Output of a DFT surrogate for possibly hypothetical materials:

compound; space group; system; theory; remark; E_vac − E_VBM [eV]
O8 Pb1 Ti3; Immm; (130) facet, from the bulk band edges; ML-HSE06; -; 8.27
Be1 C3 Ca1 Si2; P6₃/mmc; (202̄1) facet, from the bulk band edges; ML-HSE06; -; 4.06
La1 Mo1 O4; Cmcm; (100) facet, from the bulk band edges; ML-r2SCAN+U; -; 4.86
Ca3 O1 Sn1; Pm3̄m; (100) facet, from the bulk band edges; ML-HSE06; -; 1.72
Bi1 Cs1 Pb1; Pnma; (210) facet, from the bulk band edges; ML-HSE06; -; 3.75
C₁₁H₈AgN₅O₃; P1̄; (11̄0) facet, from the bulk band edges; ML-HSE06; -; 6.26
Cs2 H6 Pt1; Fm3̄m; (210) facet, from the bulk band edges; ML-HSE06; -; 6.06
Ca1 Cu1 S1 Te2 Y1; Cmcm; (010) facet, from the bulk band edges; ML-HSE06; -; 3.81
In6MoO12; R-3; (10-11) surface, from the bulk band edges; ML-HSE06; -; 8.12
C7H7NO5Os; P-1; (001) surface, from the bulk band edges; ML-HSE06; -; 6.02
Ba6Li4Ag2Te9; Pmna; (211) surface, from the bulk band edges; ML-HSE06; -; 4.62
calcium azide; Fddd; (115) facet, from the bulk band edges; ML-HSE06; -; 7.16
sodium oxide; I4₁/amd; (100) facet, from the bulk band edges; ML-r2SCAN; -; 3.24
F6 Mn1 Rb4; R3̄c; (0001) facet, from the bulk band edges; ML-HSE06; -; 4.22
Be1 Ca1 Mg8 S10; Cmcm; (010) facet, from the bulk band edges; ML-HSE06; -; 5.89
cesium plutonyl chloride; P4̄m2; (112) facet, from the bulk band edges; ML-r2SCAN+rVV10; -; 6.56
Np1 Rb2 S4; I4/mmm; (112) facet, from the bulk band edges; ML-HSE06; -; 5.20
beta-AgI₃O₈; -; (100) facet, from the bulk band edges; ML-HSE06; -; 7.32
ordered Ba₀.₅Ca₀.₅O; R3̄m; (111̄) facet, from the bulk band edges; ML-r2SCAN; -; 3.09
Ca1 Cu4 Ge2 S7; C2; (101̄) facet, from the bulk band edges; ML-HSE06; -; 5.77
Bi1 Na1 O6 Pr2; P2₁/c; (010) facet, from the bulk band edges; ML-HSE06; 4f levels left out; 7.14
Ca7 K1 O16; P1; (031) facet, from the bulk band edges; ML-r2SCAN+U; -; 4.40
BaHgSe2; Pmc21; (210) surface, from the bulk band edges; ML-r2SCAN+rVV10; -; 4.92
N7 O6 Rb1 Sn2; P1̄; (11̄1) facet, from the bulk band edges; ML-r2SCAN; -; 6.53